Estimates, from a fitted model

# ML-estimated band-gap energy [electronvolts]; ML-estimated rigidity modulus [GPa]; ML-estimated static dielectric constant
Mg₄CN₄ is 3.7 40.5 9.5
Ag₂CdSi₀.₂Sn₀.₈Se₄ is 1.3 13.5 10.7
YSb₂S₆ is 1.6 20.4 31.1
HSn₂N₃ is 2.0 67 14.2
BaNaB₇As₂O₁₇ is 5.1 36.8 6.6
H5PbLi2SIO6 [P21/c] is 3.9 10.9 10.3
In₈S₈.₃₁Te₆.₆₉ is 1.4 15.9 20.5
Na₂ZrF₂(SeO₃)₂ is 4.7 23.3 9.6
InCuSe0.39S1.61 is 1.4 25.0 11.5
Tl₀.₉₂Rb₀.₀₈H₁₁B₄Cl is 5.0 6.3 7.5
cesium indium bromide (Cs₃In₂Br₉) is 3.5 6.2 7.6
Cu₆Hg₃P₄S₁₂ is 2.2 26.7 10.9
Rb₅SbS₅ is 2.7 6.7 7.3
TlLi₀.₇₅Na₀.₂₅ZnS₂ is 2.4 19.4 22.5
K₂Ga₂NiAg₁₀S₁₀ is 1.6 15.0 11.0
lutetium praseodymium vanadium oxide (Lu₀.₆₄Pr₀.₃₆VO₄) is 3.5 48.6 11.3
AuBi₂O₂BrI₄ is 0.9 10.5 24.0
thallium tantalum selenide (Tl₃TaSe₄) is 1.8 7.1 17.3
titanium iron oxide (Ti₀.₄Fe₁.₆O₃) is 1.9 69 24.1
CuHfO3 is 2.7 64 15.6
iridium indium selenide (Ir₀.₄₆₉In₀.₂₀₁Se₂) is 0.9 29.3 14.0
Na₂Mn₃Se₄O₁₂ is 4.1 23.9 8.7
Ba8Gd12Al10O41 is 5.8 79 18.0
copper silver sulfide (Cu₀.₂₈Ag₀.₇₂S) is 1.0 14.1 12.3
BTe [R3̄m] is 2.1 28.6 8.9
erbium silver oxide (ErAgO₂) is 3.6 35.9 10.1
InHg₃TeS₉ is 2.0 14.1 18.6
aluminum yttrium lutetium oxide (Al₂Y₀.₁₂Lu₃.₈₈O₉) is 6.1 76 11.5
calcium neodymium samarium oxide (Ca₄NdSm₃O₁₀) is 5.1 62 20.8
GaTe₀.₄Se₀.₆ is 1.8 17.5 10.1
MnP₈H₁₂C₆I₁₄ is 1.8 5.7 6.0
Cs3KHgSe4HO0.5 is 1.7 7.2 8.9